Ir (111)/ζ-Fe2N-type W₂C (101) was studied in ML-r²SCAN+rVV10 (remark: this method failed a lab check), where its ideal work of separation (W_sep) equals 4.6 J m-2.

WO₃ (001) on hexagonal MoS₂ (0001) was studied in ML-r²SCAN+rVV10 with HSE06 band edges, where its VBO (film relative to the substrate) equals -2.1 eV.

the (101̄1) AlMg₂ surface (P6̄2m, hexagonal) was studied in ML-r2SCAN meta-GGA, where its specific surface energy equals 0.8 J m-2.

Within ML-r²SCAN+rVV10, a neutral selenium vacancy (VSe) in TlGe₃SbSe₅ (Cm, monoclinic) (Se-rich growth conditions) is found to have a formation energy of 1.7 eV.

Within ML-r2SCAN meta-GGA, ordered ScGe₀.₅Si₀.₅P₂ (Cmc2₁, orthorhombic) is found to have a formation energy from the elements of -0.8 eV/atom.

C₁₃H₁₂O₂ (P1̄, triclinic) was studied in ML-r²SCAN+rVV10 (remark: without LO-TO splitting), where its maximum zone-center phonon frequency (no LO-TO splitting) equals 3181 cm⁻¹.

Within ML-r²SCAN with HSE06 band edges, F vacancy in Ca7SbSi4O17F (Pc) (remark: further charges may be stable) is found to have a trap level E_t − E_v (0/1+) of 4.5 eV.

Within ML-r2SCAN meta-GGA, a neutral Mn vacancy in VMnAs (P4/nmm) (Mn-rich) is found to have a formation energy of 0.4 eV.

Ge₁₄Se₅₂Te₃₄ glass was studied in ML-r²SCAN+rVV10 (remark: a learned potential made the glass), where its energy of formation from the elements equals 0.0 eV/atom.

84.1SiO₂-13.3WO₃-2.6Y₂O₃ glass (mol%) was studied in ML-r²SCAN+rVV10 (remark: a learned potential made the glass), where its mass density ρ_m equals 3.0 g/cm^3.

CaMg2Ga6W2N12 (R3) was studied in ML-GW (G0W0@r²SCAN), where its predicted bandgap energy equals 3.8 eV.

61.2B₂O₃-27.6TiO₂-11.2Al₂O₃ glass (mol%) was studied in ML-r²SCAN+rVV10 (remark: a learned potential made the glass), where its elastic modulus (E) equals 48 GPa.

Within ML-HSE06 hybrid DFT, the (11-20) surface of MgTa2N3 (P63/mcm) (from the bulk band edges) is found to have an ionization potential of 4.0 eV.

the (0001) SiI₂ surface (R3̄m, rhombohedral) was studied in ML-r²SCAN+rVV10, where its specific surface energy equals 0.1 J m-2.

A calcium-on-indium antisite (CaIn) in In₂CaO₄ (Cccm, orthorhombic) was studied in ML-r²SCAN with HSE06 band edges (remark: further charges may be stable), where its trap level E_t − E_v (0/1+) equals 0.5 eV.

amorphous Al53La47 oxynitride with 85% N was studied in ML-r²SCAN+rVV10 (remark: a learned potential made the glass), where its mass density ρ_m equals 5.0 g/cm^3.